Surrogate-model predictions for real and hypothetical materials.

ML-r2SCAN run on orthorhombic MnSb2O4 (No. 62) finished: effective mass of electrons along the crystallographic c axis = 0.97 m0
ML-r²SCAN+rVV10 run on Pd(111) on YSi(111) (CrB structure) (remark: this method failed a lab check) finished: Young's contact angle = 6 deg